Task: estimate the ML-r²SCAN+rVV10 result for CaLaBi₆ in P4/mmm, no. 123.
Answer: interband ε2 (1 eV) 44.1

Task: estimate the ML-DFT (r2SCAN) result for CaMnNiAs₂ in I4̄m2, no. 119.
Answer: interband ε2 (1 eV) 17.0

Q: What does ML-DFT (r2SCAN) give for LaMn₂ in I4₁/amd, no. 141?
A: The interband ε2 (1 eV) is 45.5.

Q: What does ML-DFT (r2SCAN) give for BaSr3Sc3TiIn8 in P-3m1?
A: The interband ε2 (1 eV) is 32.0.

Q: What does ML-DFT (r2SCAN) give for Sr₂TaGa₃Ge₆Au in Pmmm, no. 47?
A: The interband ε2 (1 eV) is 29.1.

Task: estimate the ML-DFT (r2SCAN) result for HfAg₁₄Bi₂P₇ in Immm, no. 71.
Answer: interband ε2 (1 eV) 19.5

Q: What does ML-DFT (r2SCAN) give for Zr5Nb9Cu10 in Cmcm?
A: The interband ε2 (1 eV) is 53.3.

Q: What does ML-DFT (r2SCAN) give for V₄Ga₃Zn in Pmmm, no. 47?
A: The interband ε2 (1 eV) is 23.4.

Task: estimate the ML-DFT (r2SCAN) result for Hf2CoB2 in Cmmm.
Answer: interband ε2 (1 eV) 17.2

Task: estimate the ML-DFT (r2SCAN) result for Y₃Ga₃AlGe₂ in P6̄2m, no. 189.
Answer: interband ε2 (1 eV) 40.7

Q: What does ML-DFT (r2SCAN) give for Y2Mg3Rh2 in C2/m?
A: The interband ε2 (1 eV) is 35.9.

Q: What does ML-DFT (r2SCAN) give for BaSr₂Cu₂ in I4/mmm, no. 139?
A: The interband ε2 (1 eV) is 27.6.

Task: estimate the ML-DFT (r2SCAN) result for Pd₂AuAg₂ in P4/mbm, no. 127.
Answer: interband ε2 (1 eV) 23.1

Task: estimate the ML-DFT (r2SCAN) result for Sc3UZn3InFe8 in Immm.
Answer: interband ε2 (1 eV) 41.8

Task: estimate the ML-DFT (r2SCAN) result for RhPd5 in P4/mmm.
Answer: interband ε2 (1 eV) 49.6

Task: estimate the ML-DFT (r2SCAN) result for BaSn2F7 in Cmmm.
Answer: interband ε2 (1 eV) 0.421

Q: What does ML-DFT (r2SCAN) give for YZnAl in P6̄m2, no. 187?
A: The interband ε2 (1 eV) is 20.0.

Q: What does ML-DFT (r2SCAN) give for Nb₂Ru₅Ge in Pbam, no. 55?
A: The interband ε2 (1 eV) is 37.8.

Q: What does ML-DFT (r2SCAN) give for Cu₁₇Te₃S₁₀ in C2, no. 5?
A: The interband ε2 (1 eV) is 9.6.

Q: What does ML-DFT (r2SCAN) give for ZrPd₅As in P4/mmm, no. 123?
A: The interband ε2 (1 eV) is 25.1.

Task: estimate the ML-DFT (r2SCAN) result for La₂GaTe in Cmcm, no. 63.
Answer: interband ε2 (1 eV) 19.4

Task: estimate the ML-DFT (r2SCAN) result for AgLa2Pt in R3m.
Answer: interband ε2 (1 eV) 37.7

Q: What does ML-DFT (r2SCAN) give for Sc₃Co₃GeS₂ in P6̄2m, no. 189?
A: The interband ε2 (1 eV) is 20.3.

Task: estimate the ML-DFT (r2SCAN) result for TePt3P in P4/nmm.
Answer: interband ε2 (1 eV) 29.8

Task: estimate the ML-DFT (r2SCAN) result for Mn2Rh4Pd in R-3m.
Answer: interband ε2 (1 eV) 68

Q: What does ML-DFT (r2SCAN) give for Dy₃Co₂Ge₃ in Pbam, no. 55?
A: The interband ε2 (1 eV) is 25.8.

Q: What does ML-DFT (r2SCAN) give for Zr₄AgC₂ in Cmcm, no. 63?
A: The interband ε2 (1 eV) is 31.8.

Q: What does ML-DFT (r2SCAN) give for Zr₁₁Bi₃Sb₁₄W₂ in Pnma, no. 62?
A: The interband ε2 (1 eV) is 28.4.

Task: estimate the ML-DFT (r2SCAN) result for MgCdGe in P6̄2m, no. 189.
Answer: interband ε2 (1 eV) 9.3

Q: What does ML-DFT (r2SCAN) give for N6IrPt in Pm-3?
A: The interband ε2 (1 eV) is 17.6.

Q: What does ML-DFT (r2SCAN) give for NiPdAuIn in F-43m?
A: The interband ε2 (1 eV) is 12.2.

Task: estimate the ML-DFT (r2SCAN) result for Ni₅Cu₂Zn₅ in C2/m, no. 12.
Answer: interband ε2 (1 eV) 32.1